These calculated values have been blurred a little, so none is exact

With approximate HSE06, we obtain for Si substituting for Hf adjacent to W at a site normally held by Hf in HfZrO4 (Pc) (an ordered alloy) a thermodynamic +3/+2 level above the valence band of 1.04 eV.

Calculations on the 1NN complex of Al substituting for C with a single Si atom replacing C in C (Fd-3m) with approximate HSE06 yield a transition level for +1/0 relative to the VBM of 3.19 eV.

With approximate HSE06, we obtain for substitutional C on the B site immediately neighbouring substitutional C on the B site in hexagonal BN a ε(0/-1) − E_V of 5.94 eV.

With approximate HSE06, we obtain for the nearest-neighbour pair of one Ta atom in place of a host Hf atom and the S_O substitutional defect in monoclinic HfO2 (remark: a level of S_O–Ta_Hf may be missing) a transition level above valence band (+3/+1) of 1.78 eV.

Calculations on C replacing an O atom next to Zn substituting for Ga in β-Ga2O3 with approximate HSE06 (remark: the host may rearrange around C_O–Zn_Ga(+5); C_O–Zn_Ga(+5) may not be converged) yield a transition level above valence band (+5/+3) of 1.83 eV.

Calculations on chlorine substituting for oxygen next to substitutional zinc on the copper sublattice in Cu2O (Pn-3m) with approximate HSE06 (remark: the host may rearrange around Cl_O–Zn_Cu(-1); the host may rearrange around Cl_O–Zn_Cu(-2)) yield a -1/-2 level, VBM-referenced of 1.96 eV.

With approximate HSE06, we obtain for Bi in place of one Ge atom paired with P at a Ge site in germanium a transition level above valence band (+2/0) of 0.32 eV.

Calculations on Hf on Al's site in α-Al2O3 with approximate HSE06 yield a ε(0/-1) referenced to the valence band edge of 7.8 eV.